ML tungsten diselenide contacted by nickel(111)
functional: ML-r²SCAN+rVV10
unrelaxed work of separation: 1.07 J/m²

ML h-BN contacted by titanium carbide (100)
functional: ML-r²SCAN+rVV10
unrelaxed work of separation: 0.40 J/m²

ML tin monoxide contacted by copper(100)
functional: ML-r²SCAN+rVV10
unrelaxed work of separation: 1.24 J/m²

ML platinum diselenide contacted by zirconium ditelluride
functional: ML-r²SCAN+rVV10
unrelaxed work of separation: 0.26 J/m²

ML gallium telluride contacted by lead(110)
functional: ML-r²SCAN+rVV10
unrelaxed work of separation: 0.32 J/m²

ML α-In₂Se₃ (tetrahedral indium down) contacted by lead(100)
functional: ML-r²SCAN+rVV10
unrelaxed work of separation: 0.28 J/m²

monolayer SnS2 on AuAl2(111)
functional: ML-r²SCAN+rVV10
unrelaxed work of separation: 3.06 J/m²

monolayer PtS2 on TiC(100)
functional: ML-r²SCAN+rVV10
unrelaxed work of separation: 0.69 J/m²

ML zirconium disulfide contacted by palladium ditelluride
functional: ML-r²SCAN+rVV10
unrelaxed work of separation: 0.26 J/m²

monolayer PtSe2 on Cr(110)
functional: ML-r²SCAN+rVV10
unrelaxed work of separation: 2.25 J/m²

ML molybdenum disulfide contacted by graphite
functional: ML-r²SCAN+rVV10
unrelaxed work of separation: 0.34 J/m²

ML zirconium disulfide contacted by vanadium ditelluride
functional: ML-r²SCAN+rVV10
unrelaxed work of separation: 0.28 J/m²

ML MoSi₂N₄ contacted by iron(110)
functional: ML-r²SCAN+rVV10
unrelaxed work of separation: 0.44 J/m²

monolayer ZrNCl on Ti2CCl2
functional: ML-r²SCAN+rVV10
unrelaxed work of separation: 0.23 J/m²

monolayer GeSe on Ti(11-20)
functional: ML-r²SCAN+rVV10
unrelaxed work of separation: 5.97 J/m²

ML tin diselenide contacted by vanadium diselenide
functional: ML-r²SCAN+rVV10
unrelaxed work of separation: 0.25 J/m²

ML tin selenide contacted by iridium oxide (110)
functional: ML-r²SCAN+rVV10
unrelaxed work of separation: 2.49 J/m²

ML WSSe (S side down) contacted by Ti₃C₂Cl₂
functional: ML-r²SCAN+rVV10
unrelaxed work of separation: 0.29 J/m²

ML palladium diselenide contacted by CuZn(110)
functional: ML-r²SCAN+rVV10
unrelaxed work of separation: 1.86 J/m²

ML bismuth selenide contacted by titanium(0001)
functional: ML-r²SCAN+rVV10
unrelaxed work of separation: 5.69 J/m²

ML zirconium nitride chloride contacted by tantalum carbide (100)
functional: ML-r²SCAN+rVV10
unrelaxed work of separation: 0.70 J/m²

monolayer GaSe on Sb(0001)
functional: ML-r²SCAN+rVV10
unrelaxed work of separation: 0.22 J/m²

ML molybdenum disulfide contacted by zirconium ditelluride
functional: ML-r²SCAN+rVV10
unrelaxed work of separation: 0.26 J/m²

ML zirconium nitride chloride contacted by tin(101)
functional: ML-r²SCAN+rVV10
unrelaxed work of separation: 0.26 J/m²

ML platinum ditelluride contacted by palladium(111)
functional: ML-r²SCAN+rVV10
unrelaxed work of separation: 1.93 J/m²

ML titanium trisulfide contacted by nickel(100)
functional: ML-r²SCAN+rVV10
unrelaxed work of separation: 3.44 J/m²

ML gallium telluride contacted by titanium ditelluride
functional: ML-r²SCAN+rVV10
unrelaxed work of separation: 0.24 J/m²

monolayer SnSe on Cu3Au(111)
functional: ML-r²SCAN+rVV10
unrelaxed work of separation: 1.01 J/m²

ML antimony telluride contacted by iridium ditelluride
functional: ML-r²SCAN+rVV10
unrelaxed work of separation: 0.34 J/m²

ML bismuth oxybromide contacted by bismuth(011̄2)
functional: ML-r²SCAN+rVV10
unrelaxed work of separation: 0.25 J/m²

ML α-In₂Se₃ (tetrahedral indium down) contacted by Ti₃C₂Cl₂
functional: ML-r²SCAN+rVV10
unrelaxed work of separation: 0.22 J/m²

ML tin diselenide contacted by tin(100)
functional: ML-r²SCAN+rVV10
unrelaxed work of separation: 0.70 J/m²